Surrogate-model predictions

With ML-predicted r²SCAN+rVV10, we obtain for orthorhombic Ti3B4 (001) with a monoclinic Ta2Te3 (20-1) overlayer a work per unit area to separate the interface into two free surfaces of 1.41 J/m².
With ML-predicted r²SCAN+rVV10, we obtain for CrB-type TaB (111) with a rhombohedral Ni3Se2 (10-11) overlayer a work per unit area to separate the interface into two free surfaces of 2.53 J/m².